| compound | method | remark | result |
|---|---|---|---|
| lead titanate/Ba$_{x}$Sr$_{1-x}$TiO$_{3}$ (x = 0.5) heterojunction, coherently strained to (001)-oriented KTa$_{0.75}$Nb$_{0.25}$O$_{3}$ | an ML model of a dielectric-dependent hybrid+SOC | this method failed a lab check | conduction band offset of Ba$_{0.5}$Sr$_{0.5}$TiO$_{3}$ with respect to PbTiO$_{3}$ 0.03 eV |
| KTa$_{x}$Nb$_{1-x}$O$_{3}$ (x = 0.25)/lanthanum gallate heterojunction, coherently strained to (001)-oriented Ba$_{0.5}$Pb$_{0.5}$Hf$_{0.5}$Ti$_{0.5}$O$_{3}$ | an ML model of a dielectric-dependent hybrid+SOC | this method failed a lab check | conduction band offset of LaGaO$_{3}$ with respect to KTa$_{0.25}$Nb$_{0.75}$O$_{3}$ 2.23 eV |
| LaAl$_{x}$Sc$_{1-x}$O$_{3}$ (x = 0.75)/lead titanate heterojunction, coherently strained to (001)-oriented NdGaO$_{3}$ | an ML model of a dielectric-dependent hybrid+SOC | this method failed a lab check | conduction band offset of PbTiO$_{3}$ with respect to LaAl$_{0.75}$Sc$_{0.25}$O$_{3}$ -2.51 eV |
| YAl$_{x}$In$_{1-x}$O$_{3}$ (x = 0.25)/silver niobate heterojunction, coherently strained to (001)-oriented NdScO$_{3}$ | an ML model of a dielectric-dependent hybrid+SOC | this method failed a lab check | conduction band offset of AgNbO$_{3}$ with respect to YAl$_{0.25}$In$_{0.75}$O$_{3}$ -2.21 eV |
| β-Al0.75In0.5Ga0.75O3/β-Ga2O3 on β-AlGaO3(001) | an ML model of a dielectric-dependent hybrid+SOC | this method failed a lab check | conduction band offset of β-Ga$_{2}$O$_{3}$ with respect to β-Al$_{0.75}$In$_{0.5}$Ga$_{0.75}$O$_{3}$ 0.05 eV |
| Sr0.5Pb0.5Zr0.25Ti0.75O3/KTaO3 on SrSnO3(001) | an ML model of a dielectric-dependent hybrid+SOC | this method failed a lab check | conduction band offset of KTaO$_{3}$ with respect to Sr$_{0.5}$Pb$_{0.5}$Zr$_{0.25}$Ti$_{0.75}$O$_{3}$ 0.08 eV |
| β-(In$_{x}$Ga$_{1-x}$)$_{2}$O$_{3}$ (x = 0.25)/β-Al$_{0.5}$In$_{0.25}$Ga$_{1.25}$O$_{3}$ heterojunction, coherently strained to (001)-oriented β-Al$_{1.25}$In$_{0.5}$Ga$_{0.25}$O$_{3}$ | an ML model of a dielectric-dependent hybrid+SOC | this method failed a lab check | conduction band offset of β-Al$_{0.5}$In$_{0.25}$Ga$_{1.25}$O$_{3}$ with respect to β-In$_{0.5}$Ga$_{1.5}$O$_{3}$ 0.52 eV |
| β-AlGaO$_{3}$/β-Al$_{x}$In$_{1-x}$GaO$_{3}$ (x = 0.75) heterojunction, coherently strained to (001)-oriented β-AlIn$_{0.25}$Ga$_{0.75}$O$_{3}$ | an ML model of a dielectric-dependent hybrid+SOC | this method failed a lab check | conduction band offset of β-Al$_{0.75}$In$_{0.25}$GaO$_{3}$ with respect to β-AlGaO$_{3}$ -0.50 eV |
| β-AlIn$_{x}$Ga$_{1-x}$O$_{3}$ (x = 0.25)/β-Ga$_{2}$O$_{3}$ heterojunction, coherently strained to (001)-oriented β-Al$_{0.75}$Ga$_{1.25}$O$_{3}$ | an ML model of a dielectric-dependent hybrid+SOC | this method failed a lab check | conduction band offset of β-Ga$_{2}$O$_{3}$ with respect to β-AlIn$_{0.25}$Ga$_{0.75}$O$_{3}$ -0.52 eV |
| K$_{x}$Na$_{1-x}$TaO$_{3}$ (x = 0.5)/LaAl$_{x}$Lu$_{1-x}$O$_{3}$ (x = 0.25) heterojunction, coherently strained to (001)-oriented Ba$_{0.5}$Sr$_{0.5}$TiO$_{3}$ | an ML model of a dielectric-dependent hybrid+SOC | this method failed a lab check | conduction band offset of LaAl$_{0.25}$Lu$_{0.75}$O$_{3}$ with respect to K$_{0.5}$Na$_{0.5}$TaO$_{3}$ 3.11 eV |
| SrZr$_{x}$Ti$_{1-x}$O$_{3}$ (x = 0.5)/KTa$_{x}$Nb$_{1-x}$O$_{3}$ (x = 0.5) heterojunction, coherently strained to (001)-oriented SrHfO$_{3}$ | an ML model of a dielectric-dependent hybrid+SOC | this method failed a lab check | conduction band offset of KTa$_{0.5}$Nb$_{0.5}$O$_{3}$ with respect to SrZr$_{0.5}$Ti$_{0.5}$O$_{3}$ -1.10 eV |
| CaZr$_{x}$Ge$_{1-x}$O$_{3}$ (x = 0.5)/silver niobate heterojunction, coherently strained to (001)-oriented BaTiO$_{3}$ | an ML model of a dielectric-dependent hybrid+SOC | this method failed a lab check | conduction band offset of AgNbO$_{3}$ with respect to CaZr$_{0.5}$Ge$_{0.5}$O$_{3}$ -2.85 eV |
| Ba0.5Pb0.5TiO3/La0.5Y0.5ScO3 on SrTiO3(001) | an ML model of a dielectric-dependent hybrid+SOC | this method failed a lab check | conduction band offset of La$_{0.5}$Y$_{0.5}$ScO$_{3}$ with respect to Ba$_{0.5}$Pb$_{0.5}$TiO$_{3}$ 2.93 eV |
| sodium tantalate/Y$_{0.5}$Bi$_{0.5}$Al$_{0.25}$Lu$_{0.75}$O$_{3}$ heterojunction, coherently strained to (001)-oriented NaNbO$_{3}$ | an ML model of a dielectric-dependent hybrid+SOC | this method failed a lab check | conduction band offset of Y$_{0.5}$Bi$_{0.5}$Al$_{0.25}$Lu$_{0.75}$O$_{3}$ with respect to NaTaO$_{3}$ 1.01 eV |
| BaTiO3/Sr0.5Ca0.5Sn0.25Ti0.75O3 on LaInO3(001) | an ML model of a dielectric-dependent hybrid+SOC | this method failed a lab check | conduction band offset of Sr$_{0.5}$Ca$_{0.5}$Sn$_{0.25}$Ti$_{0.75}$O$_{3}$ with respect to BaTiO$_{3}$ 0.25 eV |
| β-AlIn$_{x}$Ga$_{1-x}$O$_{3}$ (x = 0.25)/β-Al$_{1.25}$In$_{0.25}$Ga$_{0.5}$O$_{3}$ heterojunction, coherently strained to ($\bar{2}$01)-oriented β-Al$_{0.75}$Ga$_{1.25}$O$_{3}$ | an ML model of a dielectric-dependent hybrid+SOC | this method failed a lab check | conduction band offset of β-Al$_{1.25}$In$_{0.25}$Ga$_{0.5}$O$_{3}$ with respect to β-AlIn$_{0.25}$Ga$_{0.75}$O$_{3}$ 0.15 eV |
| lead metastannate/La$_{x}$Y$_{1-x}$LuO$_{3}$ (x = 0.5) heterojunction, coherently strained to (001)-oriented Ba$_{0.5}$Pb$_{0.5}$Hf$_{0.5}$Ti$_{0.5}$O$_{3}$ | an ML model of a dielectric-dependent hybrid+SOC | this method failed a lab check | conduction band offset of La$_{0.5}$Y$_{0.5}$LuO$_{3}$ with respect to PbSnO$_{3}$ 3.48 eV |
| lead metastannate/K$_{0.5}$Na$_{0.5}$Ta$_{0.25}$Nb$_{0.75}$O$_{3}$ heterojunction, coherently strained to (001)-oriented PbHfO$_{3}$ | an ML model of a dielectric-dependent hybrid+SOC | this method failed a lab check | conduction band offset of K$_{0.5}$Na$_{0.5}$Ta$_{0.25}$Nb$_{0.75}$O$_{3}$ with respect to PbSnO$_{3}$ -0.43 eV |
| LaGa$_{x}$Sc$_{1-x}$O$_{3}$ (x = 0.5)/Ba$_{x}$Pb$_{1-x}$SnO$_{3}$ (x = 0.5) heterojunction, coherently strained to (001)-oriented AgNbO$_{3}$ | an ML model of a dielectric-dependent hybrid+SOC | this method failed a lab check | conduction band offset of Ba$_{0.5}$Pb$_{0.5}$SnO$_{3}$ with respect to LaGa$_{0.5}$Sc$_{0.5}$O$_{3}$ -3.35 eV |
| lanthanum aluminate/yttrium orthoaluminate heterojunction, coherently strained to (001)-oriented SrGeO$_{3}$ | an ML model of a dielectric-dependent hybrid+SOC | this method failed a lab check | conduction band offset of YAlO$_{3}$ with respect to LaAlO$_{3}$ 1.38 eV |
| β-(Al$_{x}$Ga$_{1-x}$)$_{2}$O$_{3}$ (x = 0.75)/β-(Al$_{x}$Ga$_{1-x}$)$_{2}$O$_{3}$ (x = 0.625) heterojunction, coherently strained to (001)-oriented β-AlGaO$_{3}$ | an ML model of a dielectric-dependent hybrid+SOC | this method failed a lab check | conduction band offset of β-Al$_{1.25}$Ga$_{0.75}$O$_{3}$ with respect to β-Al$_{1.5}$Ga$_{0.5}$O$_{3}$ -0.18 eV |
| strontium titanate/Ba$_{x}$Sr$_{1-x}$TiO$_{3}$ (x = 0.5) heterojunction, coherently strained to (001)-oriented NaTaO$_{3}$ | an ML model of a dielectric-dependent hybrid+SOC | this method failed a lab check | conduction band offset of Ba$_{0.5}$Sr$_{0.5}$TiO$_{3}$ with respect to SrTiO$_{3}$ -0.11 eV |
| Sr$_{x}$Ca$_{1-x}$SnO$_{3}$ (x = 0.5)/Ba$_{x}$Sr$_{1-x}$TiO$_{3}$ (x = 0.5) heterojunction, coherently strained to (001)-oriented SrTiO$_{3}$ | an ML model of a dielectric-dependent hybrid+SOC | this method failed a lab check | conduction band offset of Ba$_{0.5}$Sr$_{0.5}$TiO$_{3}$ with respect to Sr$_{0.5}$Ca$_{0.5}$SnO$_{3}$ -0.62 eV |
| Ba$_{0.5}$Sr$_{0.5}$Sn$_{0.25}$Ge$_{0.75}$O$_{3}$/Sr$_{0.5}$Pb$_{0.5}$Sn$_{0.75}$Ge$_{0.25}$O$_{3}$ heterojunction, coherently strained to (001)-oriented PbTiO$_{3}$ | an ML model of a dielectric-dependent hybrid+SOC | this method failed a lab check | conduction band offset of Sr$_{0.5}$Pb$_{0.5}$Sn$_{0.75}$Ge$_{0.25}$O$_{3}$ with respect to Ba$_{0.5}$Sr$_{0.5}$Sn$_{0.25}$Ge$_{0.75}$O$_{3}$ 1.45 eV |
| SrZr$_{x}$Sn$_{1-x}$O$_{3}$ (x = 0.5)/lead metastannate heterojunction, coherently strained to (001)-oriented SrZrO$_{3}$ | an ML model of a dielectric-dependent hybrid+SOC | this method failed a lab check | conduction band offset of PbSnO$_{3}$ with respect to SrZr$_{0.5}$Sn$_{0.5}$O$_{3}$ -2.47 eV |
| Ba$_{0.5}$Sr$_{0.5}$Sn$_{0.25}$Ge$_{0.75}$O$_{3}$/barium stannate heterojunction, coherently strained to (001)-oriented NdGaO$_{3}$ | an ML model of a dielectric-dependent hybrid+SOC | this method failed a lab check | conduction band offset of BaSnO$_{3}$ with respect to Ba$_{0.5}$Sr$_{0.5}$Sn$_{0.25}$Ge$_{0.75}$O$_{3}$ 1.03 eV |
| β-AlGaO$_{3}$/β-Al$_{0.75}$In$_{0.5}$Ga$_{0.75}$O$_{3}$ heterojunction, coherently strained to ($\bar{2}$01)-oriented β-Al$_{1.5}$In$_{0.5}$O$_{3}$ | an ML model of a dielectric-dependent hybrid+SOC | this method failed a lab check | conduction band offset of β-Al$_{0.75}$In$_{0.5}$Ga$_{0.75}$O$_{3}$ with respect to β-AlGaO$_{3}$ -0.59 eV |
| Ba0.5Sr0.5TiO3/KTa0.75Sb0.25O3 on Ba0.5Sr0.5TiO3(001) | an ML model of a dielectric-dependent hybrid+SOC | this method failed a lab check | conduction band offset of KTa$_{0.75}$Sb$_{0.25}$O$_{3}$ with respect to Ba$_{0.5}$Sr$_{0.5}$TiO$_{3}$ 0.25 eV |
| BaHf$_{x}$Ge$_{1-x}$O$_{3}$ (x = 0.75)/potassium niobate heterojunction, coherently strained to (001)-oriented KNbO$_{3}$ | an ML model of a dielectric-dependent hybrid+SOC | this method failed a lab check | conduction band offset of KNbO$_{3}$ with respect to BaHf$_{0.75}$Ge$_{0.25}$O$_{3}$ -2.88 eV |
| LaAl$_{x}$Lu$_{1-x}$O$_{3}$ (x = 0.5)/lead metastannate heterojunction, coherently strained to (001)-oriented LaInO$_{3}$ | an ML model of a dielectric-dependent hybrid+SOC | this method failed a lab check | conduction band offset of PbSnO$_{3}$ with respect to LaAl$_{0.5}$Lu$_{0.5}$O$_{3}$ -3.09 eV |
| Sr$_{x}$Pb$_{1-x}$TiO$_{3}$ (x = 0.5)/calcium stannate heterojunction, coherently strained to (001)-oriented YAl$_{0.5}$Sc$_{0.5}$O$_{3}$ | an ML model of a dielectric-dependent hybrid+SOC | this method failed a lab check | conduction band offset of CaSnO$_{3}$ with respect to Sr$_{0.5}$Pb$_{0.5}$TiO$_{3}$ 0.79 eV |
| PbZr0.25Ti0.75O3/PbTiO3 on Ba0.5Ca0.5TiO3(001) | an ML model of a dielectric-dependent hybrid+SOC | this method failed a lab check | conduction band offset of PbTiO$_{3}$ with respect to PbZr$_{0.25}$Ti$_{0.75}$O$_{3}$ 0.08 eV |